Learned estimates of DFT results for materials that may not exist (not simulated directly).

ML-r2SCAN gives SrCu3P2 (C2/m) an interband contribution to ε2 at 5 eV of 7.81.
ML-r2SCAN gives La2Zn3Ga4Sn (P4/nmm) an interband contribution to ε2 at 5 eV of 6.92.
ML-r2SCAN gives tetragonal HfRhPtGa (I-4m2) an interband contribution to ε2 at 5 eV of 12.8.
ML-r2SCAN gives hexagonal Zr3NiRuAuAl3 (P-6) an interband contribution to ε2 at 5 eV of 9.6.